Rough figures, taken from calculations and perturbed at random

compound  space group  case  functional  remark  result
NiSi2  Fm-3m  P migration by the vacancy mechanism, fluorite-type, on Si's site, paired with a vacancy of Si  approximate r²SCAN  -  energy barrier for three-dimensional migration 1.37 eV
boron arsenide  F-43m, no. 216  arsenic-vacancy-assisted migration of arsenic-site phosphorus, zinc-blende, q=+1  approximate HSE06  r2SCAN's barrier changed by +0.53 eV from the smaller supercell to the larger, so it may not be converged in the cell's size; The final single points moved r2SCAN's barrier by -0.16 eV, so it depends on the k-points, or on which electronic state a run finds; In r2SCAN the search met a form with two or more host atoms on other elements' sites, 4.3 eV under the path's top; In r2SCAN a state with 2 unpaired electrons is lower at the lowest form or the saddle, and no path was calculated in it  energy barrier for three-dimensional migration 6.32 eV
lithium tantalate  R3c, no. 161  diffusion of interstitial platinum, rhombohedral, q=0  approximate r²SCAN  -  migration energy along [2 1 1] 0.95 eV
yttrium oxyfluoride  R-3m, no. 166  diffusion of interstitial silver, rhombohedral, q=+1  approximate HSE06  -  energy barrier for three-dimensional migration 2.23 eV
titanium disilicide  Fddd, no. 70  diffusion of interstitial fluorine, C54  approximate r²SCAN  -  migration energy along [3 0 -1] 0.06 eV
HfSiO4  I41/amd  Al migration by the interstitial mechanism, zircon-type, charge +3  approximate r²SCAN  -  migration energy along [0 0 1] 0.54 eV
Ta  Im-3m  Mg migration by the vacancy mechanism, bcc, on Ta's site, paired with a vacancy of Ta  approximate r²SCAN  -  energy barrier for three-dimensional migration 0.32 eV
beryllium oxide  P63mc, no. 186  diffusion of interstitial fluorine, wurtzite, q=+1  approximate r²SCAN  At the highest saddle the closed shell isn't the lowest electronic state  energy barrier for three-dimensional migration 2.1 eV
yttrium oxide  Ia-3, no. 206  diffusion of interstitial gold, bixbyite, q=+1  approximate r²SCAN  -  energy barrier for three-dimensional migration 0.71 eV
Ni  Fm-3m  Ga migration by the vacancy mechanism, fcc, on Ni's site, paired with a vacancy of Ni  approximate r²SCAN  -  energy barrier for three-dimensional migration 1.26 eV